Machine-learning estimates for materials that may not exist (not calculations):

ML-r2SCAN+rVV10 run on amorphous Al50La35W15 oxynitride with 59% N (remark: a learned potential made the glass) finished: formation energy per atom = -2.1 eV/atom
ML-r2SCAN+rVV10 run on amorphous Si57Sb18Te25 (remark: a learned potential made the glass) finished: formation energy per atom = 0.1 eV/atom
ML-r2SCAN+rVV10 run on amorphous Si57Ta43 oxide (remark: a learned potential made the glass) finished: formation energy per atom = -3.0 eV/atom
ML-r2SCAN+rVV10 run on non-crystalline Sb15Bi20Ga8Se57 (remark: a learned potential made the glass) finished: formation energy per atom = -0.3 eV/atom
ML-r2SCAN+rVV10 run on amorphous Hf44La37Al16Cu3 oxide (remark: a learned potential made the glass) finished: formation energy per atom = -3.6 eV/atom
ML-r2SCAN+rVV10 run on non-crystalline Si25C30N10H35 (3.457 g/cm3) (remark: a learned potential made the glass) finished: formation energy per atom = 0.0 eV/atom
ML-r2SCAN+rVV10 run on non-crystalline 47.1P2O5-32.4HfO2-20.6GeO2 (mol%) (remark: a learned potential made the glass) finished: formation energy per atom = -2.6 eV/atom
ML-DFT (r2SCAN) run on a-Fe35Co36B19Al10 (remark: a learned potential made the glass) finished: formation energy per atom = 0.0 eV/atom
ML-r2SCAN+rVV10 run on amorphous Si58Zr33Zn6La3 oxide (remark: a learned potential made the glass) finished: formation energy per atom = -3.1 eV/atom
ML-r2SCAN+rVV10 run on non-crystalline 64SrO-36SiO2 (mol%) (remark: a learned potential made the glass) finished: formation energy per atom = -3.2 eV/atom
ML-r2SCAN+rVV10 run on non-crystalline 37.5In2O3-21.7Al2O3-33.3SnO2-7.5Sc2O3 (mol%) (remark: a learned potential made the glass) finished: formation energy per atom = -2.3 eV/atom
ML-r2SCAN+rVV10 run on non-crystalline Ge33As23Se30Te14 (remark: a learned potential made the glass) finished: formation energy per atom = 0.0 eV/atom
ML-r2SCAN+rVV10 run on amorphous Mo83Ba17 oxynitride with 56% N (remark: a learned potential made the glass) finished: formation energy per atom = -1.5 eV/atom
ML-r2SCAN+rVV10 run on non-crystalline Ta26Sn65Se9 (remark: a learned potential made the glass) finished: formation energy per atom = 0.1 eV/atom
ML-r2SCAN+rVV10 run on non-crystalline In31Se20Te49 (remark: a learned potential made the glass) finished: formation energy per atom = -0.3 eV/atom
ML-r2SCAN+rVV10 run on non-crystalline In13Ge6Te64Se17 (remark: a learned potential made the glass) finished: formation energy per atom = -0.1 eV/atom
ML-r2SCAN+rVV10 run on amorphous La94Ti6 oxynitride with 25% N (remark: a learned potential made the glass) finished: formation energy per atom = -3.0 eV/atom
ML-r2SCAN+rVV10 run on amorphous Al62Ti18Sr14Ca6 oxide (remark: a learned potential made the glass) finished: formation energy per atom = -3.3 eV/atom
ML-r2SCAN+rVV10 run on amorphous Nb89Al11 oxide (remark: a learned potential made the glass) finished: formation energy per atom = -2.9 eV/atom
ML-r2SCAN+rVV10 run on non-crystalline 86SiO2·14TiO2 (remark: a learned potential made the glass) finished: formation energy per atom = -3.0 eV/atom
ML-r2SCAN+rVV10 run on non-crystalline Ge41As24Sb9Te26 (remark: a learned potential made the glass) finished: formation energy per atom = 0.1 eV/atom
ML-DFT (r2SCAN) run on a-Zr86B14 (remark: a learned potential made the glass) finished: formation energy per atom = 0.0 eV/atom
ML-r2SCAN+rVV10 run on non-crystalline 31.2In2O3-55.1SiO2-13.8Ga2O3 (mol%) (remark: a learned potential made the glass) finished: formation energy per atom = -2.3 eV/atom
ML-r2SCAN+rVV10 run on amorphous Ti55Ta36Nb9 oxide (remark: a learned potential made the glass) finished: formation energy per atom = -3.1 eV/atom